Machine-learning estimates, not calculations

We ran estimated hybrid DFT (HSE06) on vacancy-mediated scandium diffusion on the carbon sublattice in hexagonal SiC (carborundum) (No. 186) (4H, q=-1) and found that its migration barrier is 5.2 eV.
When K on Al's site next to Ni on Al's site in θ-Al2O3 (C2/m) is calculated with estimated hybrid DFT (HSE06), the E$_{bind}$ for K$_{\mathrm{Al}}$ (q = 0) + Ni$_{\mathrm{Al}}$ (q = 0) -> (K$_{\mathrm{Al}}$–Ni$_{\mathrm{Al}}$) (q = 0) (isolated defects minus complex) is 0.96 eV.
When interstitial cobalt diffusion in monoclinic ZrO$_2$ (zirconium(IV) oxide) (No. 14) (monoclinic, q=+3) is calculated with surrogate DFT (r2SCAN), the migration barrier is 3.42 eV.
We ran ML-hybrid DFT (HSE06) on nitrogen at a substitutional site neighboring zirconium at a substitutional site (N$_{\mathrm{Si}}$–Zr$_{\mathrm{Si}}$) in diamond cubic elemental silicon and found that its E$_{bind}$ for N$_{\mathrm{Si}}$ (q = -1) + Zr$_{\mathrm{Si}}$ (q = 0) -> (N$_{\mathrm{Si}}$–Zr$_{\mathrm{Si}}$) (q = -1) (isolated defects minus complex) is 1.37 eV.
When a nitrogen substitutional on oxygen neighboring the oxygen self-interstitial (N$_{\mathrm{O}}$–O$_{\mathrm{i}}$) in alpha-quartz silicon(IV) oxide is calculated with surrogate hybrid DFT (HSE06), the E$_{bind}$ for neutral pair from neutral constituents (isolated defects minus complex) is 2.02 eV.
We ran ML-hybrid DFT (HSE06) on an indium substitutional on hafnium neighboring nitrogen at an interstitial site (In$_{\mathrm{Hf}}$–N$_{\mathrm{i}}$) in m-hafnium(IV) oxide and found that its E$_{bind}$ for In$_{\mathrm{Hf}}$ (q = -1) + N$_{\mathrm{i}}$ (q = -1) -> (In$_{\mathrm{Hf}}$–N$_{\mathrm{i}}$) (q = -2) (isolated defects minus complex) is -0.11 eV.
We ran ML-hybrid DFT (HSE06) on a vacancy of Ga next to interstitial Be in wurtzite GaN (P63mc) and found that its E$_{bind}$ for Vac$_{\mathrm{Ga}}$ (q = -2) + Be$_{\mathrm{i}}$ (q = +2) -> (Vac$_{\mathrm{Ga}}$–Be$_{\mathrm{i}}$) (q = 0) (isolated defects minus complex) is 4.72 eV.
When Re on Si's site next to Y on Si's site in beta-Si3N4 (P63/m) is calculated with estimated hybrid DFT (HSE06) (remark: shallow levels aren't counted), the acceptor ionization energy (0/−) is 3.43 eV.
We ran ML-hybrid DFT (HSE06) on a titanium substitutional on gallium neighboring fluorine at an interstitial site (Ti$_{\mathrm{Ga}}$–F$_{\mathrm{i}}$) in monoclinic InGaZnO$_4$ (indium gallium zinc oxide) (No. 10) (chemically ordered alloy) (remark: shallow levels aren't counted) and found that its E(2+/+) - E$_{VBM}$ is 0.05 eV.
We ran estimated hybrid DFT (HSE06) on a zirconium substitutional on aluminum neighboring vanadium at an interstitial site in wurtzite aluminium nitride (No. 186) (remark: shallow levels aren't counted) and found that its E(4+/3+) - E$_{VBM}$ is 0.99 eV.
When Ba on Ge's site next to Mo on Ge's site in rutile GeO2 (P42/mnm) is calculated with ML-hybrid DFT (HSE06), the E$_{bind}$ for Ba$_{\mathrm{Ge}}$ (q = -1) + Mo$_{\mathrm{Ge}}$ (q = +2) -> (Ba$_{\mathrm{Ge}}$–Mo$_{\mathrm{Ge}}$) (q = +1) (isolated defects minus complex) is 1.4 eV.